formula & symmetry & method & band strength A of the most intense IR absorption [km/mol] \\
\hline
NaPdF4 & C2/m & ML-r²SCAN and HSE06 & 432 \\
BaCuSeF & Cmme & ML-DFT (r2SCAN) & 222 \\
Na3Mn(CO3)(VO4) & P21/m, #11 & ML-r²SCAN+U and HSE06 & 1658 \\
C3H5N3O2 & Pna21, #33 & ML-DFT (r2SCAN) & 1663 \\